Estimates for ideal, clean interfaces

P21/c Ba3P14(010) covered by Pm-3m MgAg(100) by ML-estimated r²SCAN+rVV10 (remark: this method failed a lab check: work of separation) -> work of separation per unit area 0.7 J/m²
P42/mnm SnO2(110) on P42/mnm FeF2(001) by ML-estimated r²SCAN+rVV10 -> work of separation per unit area 1.8 J/m²